Fm-3m CoO(100) on R-3m Ba2NF(10-14) by ML-r2SCAN+rVV10 with HSE06 band edges → valence offset (film less substrate) -0.26 eV
Bi₂TeO₆(111) covered by MgBr₂(0001) by ML-r2SCAN+rVV10 with HSE06 band edges → valence offset (film less substrate) -0.70 eV
MnPS₃(001) covered by Ba₂TiO₄(101̄) by ML-r2SCAN+rVV10 with HSE06 band edges → valence offset (film less substrate) 0.22 eV
AlN(112̄0) covered by In₂O₃(110) by ML-r2SCAN+rVV10 with HSE06 band edges → valence offset (film less substrate) -0.91 eV
P63/mmc MgMoN2(10-10) on Pnnm InO(101) by ML-r2SCAN+rVV10 with HSE06 band edges → valence offset (film less substrate) 2.05 eV
P-3m1 Rb2PtC2(11-20) on I-42d MgSiAs2(001) by ML-r2SCAN+rVV10 with HSE06 band edges → valence offset (film less substrate) 0.31 eV
ZnSe(110) covered by CaCl₂(100) by ML-r2SCAN+rVV10 with HSE06 band edges → valence offset (film less substrate) -2.45 eV
Ia-3 Gd2O3(110) on I-42d AgGaTe2(103) by ML-r2SCAN+rVV10 with HSE06 band edges (remark: 4f levels left out) → valence offset (film less substrate) -2.23 eV
rhombohedral LaGaO₃(011̄2) covered by Cu₂CdSiSe₄(010) by ML-r2SCAN+rVV10 with HSE06 band edges → valence offset (film less substrate) 1.77 eV
NdRhO₃(001) covered by LiC(101) by ML-r2SCAN+rVV10 with HSE06 band edges (remark: 4f levels left out) → valence offset (film less substrate) -1.92 eV
ZnSnO₃(112̄0) covered by GeS(001) by ML-r2SCAN+rVV10 with HSE06 band edges → valence offset (film less substrate) 2.83 eV
Immm CsO(011) on I41/a BaWO4(001) by ML-r2SCAN+rVV10 with HSE06 band edges → valence offset (film less substrate) 4.93 eV
CuBS₂(103) covered by 6H SiC(101̄0), coincidence cell 2 by ML-r2SCAN+rVV10 with HSE06 band edges → valence offset (film less substrate) -0.43 eV
SiC(100) (F4̄3m) covered by Cu₃VSe₄(100) by ML-r2SCAN+rVV10 with HSE06 band edges → valence offset (film less substrate) 0.50 eV
P-4m2 Ga2AsP(001) [zincblende (100)] on P-3m1 AgScSe2(10-10) by ML-r2SCAN+rVV10 with HSE06 band edges → valence offset (film less substrate) 0.08 eV
Li₂Se(110) covered by YAlO₃(100) by ML-r2SCAN+rVV10 with HSE06 band edges → valence offset (film less substrate) -2.43 eV
CaSe(100) covered by MgO(100) by ML-r2SCAN+rVV10 with HSE06 band edges → valence offset (film less substrate) -1.73 eV
ZnWO₄(010) covered by AgBr(100) by ML-r2SCAN+rVV10 with HSE06 band edges → valence offset (film less substrate) 2.02 eV
rhombohedral BaTiO₃(112̄0) covered by PbZrO₃(001), coincidence cell 2 by ML-r2SCAN+rVV10 with HSE06 band edges → valence offset (film less substrate) 1.44 eV
Ia-3 AgSbF6(100) on Fm-3m SrF2(111), fit 2 by ML-r2SCAN+rVV10 with HSE06 band edges → valence offset (film less substrate) 1.27 eV
rhombohedral Al₂O₃(0001) covered by tetragonal BaTiO₃(100) by ML-r2SCAN+rVV10 with HSE06 band edges → valence offset (film less substrate) 0.67 eV
P63/mmc LiO(0001) on Pm-3m KMnF3(111) by ML-r2SCAN+rVV10 with HSE06 band edges → valence offset (film less substrate) 0.85 eV
ScPtSb(100) covered by Gd₃BiO₃(100) by ML-r2SCAN+rVV10 with HSE06 band edges (remark: 4f levels left out) → valence offset (film less substrate) 0.32 eV
GeS(010) (Cmcm) covered by PbSe(110) by ML-r2SCAN+rVV10 with HSE06 band edges → valence offset (film less substrate) -0.07 eV